Learned estimates of DFT results for real and hypothetical materials (not calculations).

Calculations on the (101) surface of Nd3S2Cl5 (Pnma) with ML-r²SCAN+rVV10 (remark: 4f levels left out) yield an ionization potential of 6.64 eV. With ML-r²SCAN+rVV10, we obtain for the (221) face of B2 MgO an ionization potential of 5.04 eV. Calculations on the (001) surface of CsAs2S3 (Imm2) with ML-r2SCAN yield an ionization potential of 4.42 eV. Calculations on the (10-10) surface of Ba3PN (P63/mmc) with ML-r2SCAN yield an ionization potential of 2.86 eV. Calculations on the (100) surface of C32H24N2O2 (P-1) with ML-r²SCAN+rVV10 yield an ionization potential of 4.92 eV. With ML-r2SCAN, we obtain for the (011) face of orthorhombic silver bismuth tin sulfide (AgBiSnS₄) (Imma, orthorhombic) an ionization potential of 5.18 eV. With ML-r2SCAN, we obtain for the (101̄1) face of rhombohedral thallium bismuth oxide (TlBiO₃) (R3̄, rhombohedral) an ionization potential of 5.35 eV. Calculations on the (101̄4) face of rhombohedral Ca₂ZrSnB₄O₁₂ (R3̄, rhombohedral) with ML-r2SCAN yield an ionization potential of 6.54 eV. Calculations on the (211) face of orthorhombic ordered In₀.₅Al₀.₅P (Pmc2₁, orthorhombic) with ML-r2SCAN yield an ionization potential of 5.71 eV. Calculations on the (100) face of monoclinic strontium bismuth oxide (SrBi₂O₄) (C2, monoclinic) with ML-r2SCAN yield an ionization potential of 4.83 eV. With ML-r2SCAN, we obtain for the (100) face of triclinic VN₂O₇ (P1̄, triclinic) an ionization potential of 7.48 eV. With ML-r2SCAN, we obtain for the (100) face of tetragonal BeLi₂GeSe₄ (I4̄, tetragonal) an ionization potential of 5.99 eV. With ML-r2SCAN, we obtain for the (011̄) face of triclinic TcAl₆PbAg₈F₃₂ (P1̄, triclinic) an ionization potential of 5.52 eV. With ML-r2SCAN, we obtain for the (100) face of alpha-HfNI an ionization potential of 5.88 eV. With ML-r²SCAN+rVV10, we obtain for the (101̄1) face of rhombohedral GeOSe (R3̄m, rhombohedral) an ionization potential of 6.28 eV. With ML-r²SCAN+rVV10, we obtain for the (100) face of orthorhombic HgAg₂GeS₄ (Pna2₁, orthorhombic) an ionization potential of 5.86 eV.